| compound | space group | system | functional | remark | result |
|---|---|---|---|---|---|
| Y6BiAs5 | C2/m, No. 12 | (31-1) surface | ML-r2SCAN+rVV10 | - | work function 3.83 eV |
| Au3Sb on amorphous HfO2 | - | - | ML-r2SCAN meta-GGA | a learned potential made the glass; this method failed a lab check | effective work function 4.56 eV |
| Te-Hf-Al-O glass (cation ratio Te:Hf:Al = 66:28:6) | - | - | ML-r2SCAN+rVV10 | a learned potential made the glass | Young's modulus 59 GPa |
| Sr2Li2MgO2S2 | I4/mmm, No. 139 | - | ML-r2SCAN meta-GGA | - | electronic permittivity 3.97 |
| amorphous Bi55Sr36P9 oxide | - | - | ML-r2SCAN+rVV10 | a learned potential made the glass | formation energy -2.06 eV/atom |
| LaScWO6 | Pnma, No. 62 | - | ML-r2SCAN+U | - | estimated band gap 3.61 eV |
| Sc2P3 | Immm, No. 71 | (103) surface | ML-r2SCAN meta-GGA | - | work function 4.45 eV |
| HfZrCrO2 | Cmcm, No. 63 | - | ML-r2SCAN meta-GGA | - | formation energy -2.25 eV per atom |
| CaSn4Te5 | C2/m, No. 12 | calcium vacancy migration, ion charge: 2, path: the easiest | ML-HSE06 on a learned potential's paths | - | migration barrier 1.37 eV |
| amorphous InPrO3 on GaN | - | - | ML-r2SCAN with hybrid band edges | a learned potential made the glass; this method failed a lab check; 4f levels left out | electron barrier -0.33 eV |
| Ru2Si contact to InGaAs2(001) | - | - | ML-r2SCAN meta-GGA | - | interface energy 1.12 J/m² |
| NaCuZrS3 | Cmcm, No. 63 | magnesium on the sodium site (MgNa), at the chemical potential limit most favorable to the defect | ML-r2SCAN with HSE06 band edges | further charges may be stable | formation energy with Fermi level in mid gap 0.74 eV |